Machine-learning estimates, not calculations

When a hexagonal TiB2(0001)/monoclinic MnPS3(001) stack is calculated with ML-predicted r2SCAN+rVV10 (remark: this method failed a lab check: work of separation), the work of separation W_sep is 3.4 J m-2.

When I4/mmm MoSi2(001) on Fm-3m Th(111) is calculated with ML-predicted r2SCAN+rVV10, the work of separation W_sep is 3.5 J m-2.

When a cubic AcH2(111)/hcp Lu(0001) stack is calculated with ML-predicted r2SCAN+rVV10, the work of separation W_sep is 1.8 J m-2.

When a tetragonal MoSi2(110)/cubic AlP(100) stack is calculated with ML-predicted r2SCAN+rVV10 (remark: this method failed a lab check: work of separation), the work of separation W_sep is 1.9 J m-2.

When a hexagonal Nb2AlC(0001)/perovskite YScO3(110) stack is calculated with ML-predicted r2SCAN+rVV10 (remark: this method failed a lab check: work of separation), the work of separation W_sep is 2.1 J m-2.

We ran ML-predicted r2SCAN+rVV10 on a hexagonal NbSi2(0001)/orthorhombic CaAg(010) stack and found that its work of separation W_sep is 1.8 J m-2.

When a cubic MgAg(110)/trirutile MgTa2O6(101) stack is calculated with ML-predicted r2SCAN+rVV10 (remark: this method failed a lab check: work of separation), the work of separation W_sep is 0.9 J m-2.

We ran ML-predicted r2SCAN+rVV10 on a cubic La(110)/rhombohedral NaScO2(0001) stack (remark: this method failed a lab check: work of separation) and found that its work of separation W_sep is 1.3 J m-2.

We ran ML-predicted r2SCAN+rVV10 on R32 Ni3S2(10-11) on I4/mcm CuAl2(101) and found that its work of separation W_sep is 1.9 J m-2.

We ran ML-predicted r2SCAN+rVV10 on a cubic CdTe(110)/tetragonal ZnF2(110) stack and found that its work of separation W_sep is 0.6 J m-2.

When a hexagonal VB2(10-12)/ZrSi2-type HfGe2(010) stack is calculated with ML-predicted r2SCAN+rVV10, the work of separation W_sep is 3.4 J m-2.

We ran ML-predicted r2SCAN+rVV10 on Pnnm NiSb2(010) on Fm-3m TiC(100) and found that its work of separation W_sep is 1.2 J m-2.

We ran ML-predicted r2SCAN+rVV10 on a hexagonal Nb3Se4(10-10)/orthorhombic GeAsSe(001) stack (remark: this method failed a lab check: work of separation) and found that its work of separation W_sep is 0.8 J m-2.

We ran ML-predicted r2SCAN+rVV10 on a cubic CaSe(100)/rhombohedral Al4C3(0001) stack and found that its work of separation W_sep is 0.5 J m-2.

We ran ML-predicted r2SCAN+rVV10 on a marcasite-type CuSe2(010)/orthorhombic ScSi(010) stack and found that its work of separation W_sep is 2 J m-2.

We ran ML-predicted r2SCAN+rVV10 on a tetragonal Zr9S2(101)/rhombohedral KTbS2(10-14) stack (remark: this method failed a lab check: work of separation) and found that its work of separation W_sep is 1.8 J m-2.